Surrogate-model predictions for real and hypothetical materials (not first-principles results).

Formula  Space group  Case  Method  Remark  Result
hexagonal CuAg<sub>9</sub>SnPt  #194  -  ML-DFT (r2SCAN)  -  free-carrier plasma frequency 6.0 eV
Tl<sub>3</sub>V deposited on a-ZrO<sub>2</sub>  -  -  ML-DFT (r2SCAN)  a learned potential made the glass; this method failed a lab check  effective metal work function 3.9 eV
monoclinic Mg<sub>5</sub>ZnCd<sub>4</sub>S<sub>10</sub>  #8  -  ML-r2SCAN and r2SCAN+rVV10  -  optical dielectric constant 4.5
Si  P21/m  In on Si's site  an ML model of the study of a defect (r2SCAN, against HSE06's band edges)  further charges may be stable  ΔE<sub>f</sub> of the defect at midgap under optimal growth conditions for its formation 1.2 eV
monoclinic Ni<sub>2</sub>CaSi<sub>2</sub>N<sub>2</sub>  #11  -  ML-DFT (r2SCAN)  -  ρ(300 K) 29 μΩ cm
cubic Mg<sub>6</sub>PdO<sub>8</sub>  #225  O vacancy (V<sub>O</sub>) diffusion, ion charge: -2, path: the easiest  ML-r2SCAN on a learned potential's paths  -  migration energy 2.0 eV
TiFe on an InAs(110) substrate  -  -  ML-DFT (r2SCAN)  -  interface energy 0.7 J m-2
tetragonal Pt<sub>9</sub>AgSn<sub>2</sub>  #123  -  ML-DFT (r2SCAN)  -  predicted VBM–CBM gap 0.0 eV
triclinic As<sub>4</sub>O<sub>7</sub>Se  #2  -  ML-DFT (r2SCAN)  -  high-frequency dielectric constant ε<sub>∞</sub> (r2SCAN) 3.6
orthorhombic K<sub>7</sub>PdSi<sub>8</sub>  #36  -  ML-DFT (r2SCAN)  -  compression modulus 21 GPa
corundum-structured Al<sub>2</sub>O<sub>3</sub>(0001) with a Zn(0001) overlayer  -  -  ML-r2SCAN+rVV10 with HSE06 band edges  -  E<sub>c</sub> − E<sub>F</sub> at the interface 4.9 eV
amorphous (Al<sub>2</sub>O<sub>3</sub>)<sub>0.448</sub>(SiO<sub>2</sub>)<sub>0.4</sub>(Lu<sub>2</sub>O<sub>3</sub>)<sub>0.088</sub>(La<sub>2</sub>O<sub>3</sub>)<sub>0.064</sub>  -  -  ML-r2SCAN+rVV10  a learned potential made the glass  modulus of elasticity in tension 107 GPa